Calculated results with some random noise added

crystal & symmetry & case & functional & result \\
\hline
BN & F-43m & Sn migration by the interstitial mechanism, zinc-blende, charge +2 & approximate r2SCAN & kinetic barrier to long-range diffusion (in all three dimensions) 7.04 eV \\
SiC & P63mc & 0 state of diffusing W interstitials, 4H & approximate r2SCAN & migration barrier (within the (0 0 1) plane) 2.71 eV \\